monolayer GeSe on Ru(10-10) | ML-r2SCAN+rVV10 with HSE06 band edges (remark: this method failed a lab check) | Ec − EF at the interface: 0.67 eV
ML InSe/RuO2(110) | ML-r2SCAN+rVV10 with HSE06 band edges (remark: this method failed a lab check) | Ec − EF at the interface: 1.15 eV
monolayer antimonene on NbC(100) | ML-r2SCAN+rVV10 with HSE06 band edges (remark: this method failed a lab check) | Ec − EF at the interface: 0.43 eV
monolayer ZrNCl on Ta2Se | ML-r2SCAN+rVV10 with HSE06 band edges (remark: this method failed a lab check) | Ec − EF at the interface: 0.16 eV
ML SnSe/Co(0001) | ML-r2SCAN+rVV10 with HSE06 band edges (remark: this method failed a lab check) | Ec − EF at the interface: 0.72 eV
ML BiOBr/NbSe2 | ML-r2SCAN+rVV10 with HSE06 band edges (remark: this method failed a lab check) | Ec − EF at the interface: 0.87 eV
monolayer h-BN on Fe(110) | ML-r2SCAN+rVV10 with HSE06 band edges (remark: this method failed a lab check) | Ec − EF at the interface: 2.20 eV
ML WSSe (S side down)/Hf(0001) | ML-r2SCAN+rVV10 with HSE06 band edges (remark: this method failed a lab check) | Ec − EF at the interface: 0.76 eV
monolayer InSe on Re(0001) | ML-r2SCAN+rVV10 with HSE06 band edges (remark: this method failed a lab check) | Ec − EF at the interface: 0.68 eV
ML Sb2Te3/NiTe2 | ML-r2SCAN+rVV10 with HSE06 band edges (remark: this method failed a lab check) | Ec − EF at the interface: 0.04 eV
monolayer MoSe2 on Pt3Sn(111) | ML-r2SCAN+rVV10 with HSE06 band edges (remark: this method failed a lab check) | Ec − EF at the interface: 0.82 eV
monolayer BiOBr on Ta(111) | ML-r2SCAN+rVV10 with HSE06 band edges (remark: this method failed a lab check) | Ec − EF at the interface: -0.71 eV
ML MoSi2N4/Ga(010) | ML-r2SCAN+rVV10 with HSE06 band edges (remark: this method failed a lab check) | Ec − EF at the interface: 0.79 eV
ML Bi2Se3/Sb(0001) | ML-r2SCAN+rVV10 with HSE06 band edges (remark: this method failed a lab check) | Ec − EF at the interface: -0.72 eV
ML MoS2/Co(10-10) | ML-r2SCAN+rVV10 with HSE06 band edges (remark: this method failed a lab check) | Ec − EF at the interface: 0.68 eV
ML MoSSe (Se side down)/In(001) | ML-r2SCAN+rVV10 with HSE06 band edges (remark: this method failed a lab check) | Ec − EF at the interface: 0.67 eV